These calculated values have been blurred a little, so none is exact.

Within approximate DFT-r2SCAN, the binding energy E_b for O_C^2+ + V_C^2+ -> (O_C-V_C)^4+ (positive means attraction) for a complex of O substituting for C and a vacancy on the C sublattice (O_C–V_C) in β-carborundum comes to about -1.7 eV.
Turning to a complex of Cl substituting for Se and a vacancy on the Se sublattice (Cl_Se–V_Se) in 2H-tungsten(IV) selenide, the approximate DFT-HSE06 binding energy E_b for Fermi level at the conduction band minimum (positive means attraction) amounts to about 0.63 eV.
The approximate DFT-HSE06 functional places the binding energy E_b for Hf_Al^1+ + V_Al^3- -> (Hf_Al-V_Al)^2- (positive means attraction) for a complex of Hf substituting for Al and a vacancy on the Al sublattice (Hf_Al–V_Al) in theta-aluminum(III) oxide (remark: v_Al(-3) may not be converged) at about 1.6 eV.
We report the approximate DFT-HSE06 binding energy E_b for Fermi level at the valence band maximum (positive means attraction) for a complex of As on the Ga site and Sn substituting for Ga (As_Ga–Sn_Ga) in ZB gallium monoarsenide as -0.5 eV.
In approximate DFT-HSE06, the binding energy E_b for P_Si^1+ + V_Zr^4- -> (P_Si-V_Zr)^3- (positive means attraction) associated with a complex of P substituting for Si and a vacancy on the Zr sublattice (P_Si–V_Zr) in zircon (ZrSiO4) (remark: P_Si–v_Zr can rearrange into a lower defect; v_Zr(-4) may not be converged) is 1.5 eV.
The binding energy E_b for Fermi level at the valence band maximum (positive means attraction) that approximate DFT-HSE06 assigns to Nb on W's site next to interstitial H in 2H-WS2 (P63/mmc) is 0.7 eV.
In this work, the binding energy E_b for Fermi level at the valence band maximum (positive means attraction) for W on In's site next to a vacancy of Zn in InGaZnO4 (P2/m, an ordered alloy) (remark: W_In(+3) may not be converged; the host may rearrange around v_Zn(+1); a lower state of v_Zn(+1) may be missing) at the approximate DFT-HSE06 level is -1.2 eV.
The approximate DFT-HSE06 result for the binding energy E_b for Sn_Si^0 + H_i^0 -> (Sn_Si-H_i)^0 (positive means attraction) of a complex of Sn substituting for Si and a H interstitial defect (Sn_Si–H_i) in quartz (silicon(IV) oxide) (P3221) is 1.7 eV.
Q: What is the approximate DFT-HSE06 binding energy E_b for Fermi level in the middle of the gap (positive means attraction) for La on Ca's site next to interstitial F in CaF2 (Fm-3m)? A: 1.1 eV.
Q: What is the approximate DFT-HSE06 binding energy E_b for Fermi level at the valence band maximum (positive means attraction) for interstitial F next to interstitial H in diamond-cubic Ge (Fd-3m)? A: 0.5 eV.
The binding energy E_b for Be_Si^1- + vanadium_Si^0 -> (Be_Si-vanadium_Si)^1- (positive means attraction) for Be on Si's site next to vanadium (V, which isn't a vacancy) on Si's site in 4H-SiC (P63mc), according to approximate DFT-HSE06, is about 1.32 eV.
Approximate DFT-HSE06 | a complex of Mg substituting for Hf and N substituting for O (Mg_Hf–N_O) in ferroelectric orthorhombic hafnium(IV) oxide (remark: the host may rearrange around Mg_Hf–N_O(+5); Mg_Hf–N_O(+5) may not be converged; the host may rearrange around Mg_Hf(+1); the host may rearrange around N_O(+7); N_O(+7) may not be converged) | binding energy E_b for Fermi level at the host's own trapped hole's level (positive means attraction) | 2.03 eV
What does approximate DFT-HSE06 give for the binding energy E_b for C_O^3+ + Zr_Hf^0 -> (C_O-Zr_Hf)^3+ (positive means attraction) of a complex of C substituting for O and Zr substituting for Hf (C_O–Zr_Hf) in monoclinic hafnium(IV) oxide? 0.22 eV.
The entry for a complex of Mg substituting for Al and S substituting for N (Mg_Al–S_N) in 2H-aluminium nitride records the approximate DFT-HSE06 binding energy E_b for Mg_Al^1- + S_N^1+ -> (Mg_Al-S_N)^0 (positive means attraction) as 0.7 eV.
Next is Zn on Ga's site next to a vacancy of Ga in wurtzite GaN (P63mc) (remark: Zn_Ga–v_Ga can rearrange into a lower defect), where approximate DFT-r2SCAN puts the binding energy E_b for Zn_Ga^1- + V_Ga^2- -> (Zn_Ga-V_Ga)^3- (positive means attraction) at about -0.65 eV.
